compound	theory	remark	unrelaxed work of separation [J/m²]
Sn3Ir/a-Al2O3 stack	ML-r²SCAN	a learned potential made the glass	0.38
crystalline LuWN2/a-ZrO2 stack, with 2 interfacial O atoms per nm²	ML-r²SCAN	a learned potential made the glass	4.31
Ta3Cr on amorphous HfO2	ML-r²SCAN	a learned potential made the glass	3.30
crystalline Hf3TiC4 on amorphous HfO2 with 7 O/nm² between them	ML-r²SCAN	a learned potential made the glass	2.79
Lu3Ti/a-ZrO2 stack	ML-r²SCAN	a learned potential made the glass	4.90
crystalline MoV/a-Al2O3 stack	ML-r²SCAN	a learned potential made the glass	2.75
Ni3Hf/a-Al2O3 stack	ML-r²SCAN	a learned potential made the glass	2.12
IrBa on amorphous Al2O3	ML-r²SCAN	a learned potential made the glass	1.72
In3W/a-ZrO2 stack, with 7 interfacial O atoms per nm²	ML-r²SCAN	a learned potential made the glass	2.33
HfNi/a-SiO2 stack	ML-r²SCAN	a learned potential made the glass	2.29
crystalline Ni3Al/a-Al2O3 stack, with 7 interfacial O atoms per nm²	ML-r²SCAN	a learned potential made the glass	3.04
crystalline AlN/a-HfO2 stack	ML-r²SCAN	a learned potential made the glass	2.93
largely disordered PbMo on amorphous ZrO2	ML-r²SCAN	a learned potential made the glass	0.65
largely disordered Hf3Ca/a-ZrO2 stack	ML-r²SCAN	a learned potential made the glass	4.75
Sr3Fe on amorphous SiO2	ML-r²SCAN	a learned potential made the glass	2.81
crystalline V3Al/a-HfSiO4 stack	ML-r²SCAN	a learned potential made the glass	2.23